ML-HSE06 gives LiTaWO₆ (P4₂nm) an estimated band gap of 3.96 eV.

ML-GW (G0W0 from r2SCAN) predicts that Ca2Mo3O8 (Cm) has an estimated band gap of 1.69 eV.

ML-HSE06 predicts that FrK₃Se₂ (P4̄m2) has an estimated band gap of 2.69 eV.

ML-HSE06 predicts that Ca₂BaF₆ (P2₁/c) has an estimated band gap of 9.19 eV.